| crystal | functional | remark | result |
|---|---|---|---|
| lead titanate–CaZrxTi1−xO3 (x = 0.5) heterointerface, strained to NaTa0.5Sb0.5O3 (001) | an ML model of a dielectric-dependent hybrid + SOC | this method failed a lab check | conduction band lineup (CaZr0.5Ti0.5O3 measured from PbTiO3) 1.07 eV |
| SrHfxSn1−xO3 (x = 0.75)–PbHfxSn1−xO3 (x = 0.25) heterointerface, strained to Sr0.5Pb0.5TiO3 (001) | an ML model of a dielectric-dependent hybrid + SOC | this method failed a lab check | conduction band lineup (PbHf0.25Sn0.75O3 measured from SrHf0.75Sn0.25O3) -2.26 eV |
| calcium stannate–sodium antimonate heterointerface, strained to K0.5Na0.5TaO3 (001) | an ML model of a dielectric-dependent hybrid + SOC | this method failed a lab check | conduction band lineup (NaSbO3 measured from CaSnO3) -1.95 eV |
| NaSbO3/Ba0.5Sr0.5TiO3 on BaZr0.75Sn0.25O3(001) | an ML model of a dielectric-dependent hybrid + SOC | this method failed a lab check | conduction band lineup (Ba0.5Sr0.5TiO3 measured from NaSbO3) 1.30 eV |